Rough figures, taken from calculations and perturbed at random.

The transition level ε(0/−) measured from the VBM that approximate r2SCAN assigns to N on O's site next to interstitial F in InGaZnO4 (P2/m, an ordered alloy) (remark: N_O–F_i(0) can rearrange into a lower defect; the host may rearrange around N_O–F_i(0); N_O–F_i can rearrange into a lower defect) is about 1.23 eV.
Within approximate r2SCAN, the three-dimensional diffusion barrier (upper limit) for diffusion of interstitial Pd in 4H-SiC (P6₃mc, charge state 0) comes to about 1.7 eV.
Approximate r2SCAN unrelaxed W_sep for a largely disordered Tl gate electrode on ZrO₂, interfacial oxygen 7 nm⁻² (remark: a learned potential made the glass): 3.1 J/m^2.
We report the approximate r2SCAN E(solute at interface) − E(solute in bulk Al₀.₅Ga₀.₅As) for sulfur substituted for arsenic at the interface of Al₀.₅Ga₀.₅As grown on GaAs(001) (1.56×10¹⁴ atoms/cm²) as about -0.05 eV.
Property: E(solute at interface) − E(solute in bulk In₀.₅Ga₀.₅As); system: Sc replacing Ga or In at the interface of In₀.₅Ga₀.₅As grown on InP(001) (1.43×10¹⁴ atoms/cm²); approximate r2SCAN value: about -0.2 eV.
This section concerns rhodium containing dissolved manganese at 550 kelvin, whose ΔG_seg at grain boundaries in approximate r2SCAN is about -0.1 eV.
The approximate r2SCAN+rVV10 with HSE06 band edges prediction for the n-SBH of the interface between Ag(111) and Zr-terminated SrZrO₃(010) (orthorhombic perovskite type) is about 1.9 eV.
Method: approximate r2SCAN; property: energy change on moving the impurity from bulk silicon to the interface; structure: Se in place of Ge or Si at the interface of Si0.5Ge0.5 on Si(111) (1.95×10¹⁴ per cm²) (remark: the alloy is an ordered stand-in); value: about 0.02 eV.
Approximate r2SCAN predicts the vacancy formation energy E_f for diffusion of Ag-site Sn via Ag vacancies in fcc Ag (Fm-3m) to be about 0.88 eV.
If approximate dielectric-dependent hybrid + spin-orbit coupling is used for the junction between PbSnO₃ and KNbO₃ grown on KNbO₃(001) (remark: this method failed a lab check: barrier for electrons), the resulting conduction-band offset (second layer minus the first layer) is -0.60 eV.
As for Pnma GeS(100)/Fdd2 PtF₄(110), the conduction-band offset (film minus the substrate) with approximate r2SCAN+rVV10 with HSE06 band edges comes out at about -0.86 eV.
With exchange and correlation described by approximate HSE06, the transition level ε(0/−) measured down from the CBM for a defect pair of interstitial C and a S-on-C substitution in 4H-SiC (remark: S_C–C_i(0) has rearranged away from the named sites; S_C–C_i(-1) has rearranged away from the named sites) is about 0.06 eV.
For reference, the approximate r2SCAN vacancy formation energy E_f for diffusion of Ni-site Ag via Ni vacancies in fcc Ni (Fm-3m) is about 1.18 eV.
Using approximate r2SCAN+rVV10 with HSE06 band edges, we find that the conduction-band offset (film minus the substrate) for P4mm BaTiO₃(110)/Fddd Sc₂Te₃(001) is about 0.21 eV.
Entry for a defect pair of an interstitial F atom and a C-on-O substitution in monoclinic HfO₂ (remark: C_O–F_i can rearrange into a lower defect; the host may rearrange around F_i(0); F_i can rearrange into a lower defect): approximate HSE06 binding energy for neutral defects (positive = bound) = about 3.34 eV.
The approximate r2SCAN+rVV10 number for the ideal work of separation (W_sep) of Fm-3m HfC(100) grown on Pnma GeSe(100) (remark: this method failed a lab check: work of separation) is about 0.9 J/m^2.
